All results below come from a machine-learned surrogate that estimates what the named method would give; none is a calculation or measurement. Some random noise has been added.

For the segregation energy (negative when the best interface site is more stable than a site inside the semiconductor) for the TiCu/Si(001) interface with an extra Co atom between lattice sites (remark: an idealized interface), the ML-estimated r2SCAN value is -2.77 eV.
With the ML-estimated r2SCAN functional, the interfacial segregation energy for an interstitial Mn atom at the interface of Lu5Si3 on Ge(001) (remark: an idealized interface) works out to -2.9 eV.
Within the ML-estimated r2SCAN approximation, the dopant segregation energy for Cr at an interstitial site located at the Ge(111)/Y boundary (remark: an idealized interface) takes the value -3.43 eV.
Method: ML-estimated r2SCAN; property: segregation energy per dopant atom; structure: PdGa5 (relaxed from COD 1522867) on Si(001) with the Cr_i defect at the interface (remark: an idealized interface); value: about -1.3 eV.
For the Co_i defect at the SiGe(001) face beneath a layer of Al (remark: an idealized interface), the ML-estimated r2SCAN segregation energy per dopant atom is -2.40 eV.
In ML-estimated r2SCAN, the interface segregation energy (referenced to the dopant inside the semiconductor, negative if the best interface site attracts it) associated with the Cr interstitial at the interface that SiGe(001) forms with Eu (remark: an idealized interface) is -2.5 eV.
When substitutional B on the Si site at the junction of IrSi and SiGe(001) (remark: an idealized interface) is treated with ML-estimated r2SCAN, the bulk-to-interface transfer energy (dopant energy at the best interface site minus that in the semiconductor) is -0.36 eV.
For the segregation energy per dopant atom of an interface between Ti3Rh5 and Si(111) containing a substitutional B atom (remark: an idealized interface), ML-estimated r2SCAN yields -0.63 eV.
The table lists the ML-estimated r2SCAN interface segregation energy (lowest-energy interface site minus semiconductor bulk site) for interstitial S in the interfacial region of TiCu2Al/Si(111) (remark: an idealized interface) as -1.99 eV.
As for Cr at an interstitial site at an interface site in the Pb/Ge(001) stack (remark: an idealized interface), the segregation energy (energy change on moving the dopant from inside the semiconductor to its most stable interface site) with ML-estimated r2SCAN comes out at -1.4 eV.
Next is In occupying one Si site where Zr2Cu meets Si(111) (remark: an idealized interface), where ML-estimated r2SCAN puts the interface segregation energy at -1.5 eV.
Method: ML-estimated r2SCAN; property: segregation energy (best interface site versus semiconductor bulk, negative values favour pile-up); structure: one Hf atom in an interstitial position placed at the Ru (hcp)-on-Ge(001) interface (remark: an idealized interface); value: -3.2 eV.
With ML-estimated r2SCAN, the dopant segregation energy (positive if the dopant prefers the semiconductor interior to every interface site) for the Ru interstitial at the SiGe(001) face beneath a layer of Lu (remark: an idealized interface) is -2.1 eV.
The ML-estimated r2SCAN prediction for the bulk-to-interface segregation energy of a single Hf interstitial at the TiB/Si(110) interface (remark: an idealized interface) is -2.72 eV.
We report the ML-estimated r2SCAN segregation energy (energy change on moving the dopant from inside the semiconductor to its most stable interface site) for the Pt2Ge (Fe2P type)/Si(001) heterointerface hosting an extra Cu atom between lattice sites (remark: an idealized interface) as about -2.3 eV.
The ML-estimated r2SCAN prediction for the interfacial segregation energy of N on the Si sublattice at the YC2/Si(110) interface (remark: an idealized interface) is -2.85 eV.
Q: What is the ML-estimated r2SCAN segregation energy (negative when the best interface site is more stable than a site inside the semiconductor) for the TaB2/Si(001) interface with a substitutional Se atom (remark: an idealized interface)? A: -1.50 eV.
When the Ta_i defect at the SrGe/Si(110) interface (remark: an idealized interface) is treated with ML-estimated r2SCAN, the interface segregation energy (lowest-energy interface site minus semiconductor bulk site) is about -1.4 eV.
